Estimates, from a fitted model

The material of interest, H1 K3 S1 Se8 Sn4, has an ML-estimated bandgap of 1.61 electron-volts.